Ti2FeIr2RhAl2 in P-4m2 by ML-r²SCAN -> r.m.s. Fermi speed 4.54 ×10⁵ m/s
Ca3Al2Zn2Si4Rh3 in No. 74 by ML-r²SCAN -> r.m.s. Fermi speed 4.52 ×10⁵ m/s
Ca2Zr9Sc6Zn4 in No. 11 by ML-r²SCAN -> r.m.s. Fermi speed 1.69 ×10⁵ m/s
Sr2Ag3In4Ge in Pmn21 by ML-r²SCAN -> r.m.s. Fermi speed 6.38 ×10⁵ m/s
Ca7Ru4O15Cl2 in No. 187 by ML-r²SCAN -> r.m.s. Fermi speed 2.07 ×10⁵ m/s
Ta4Ti5GeMo5W in No. 8 by ML-r²SCAN -> r.m.s. Fermi speed 2.62 ×10⁵ m/s
WAl in P4/nmm by ML-r²SCAN -> r.m.s. Fermi speed 5.78 ×10⁵ m/s
IrPt4 in No. 88 by ML-r²SCAN+rVV10 -> r.m.s. Fermi speed 3.55 ×10⁵ m/s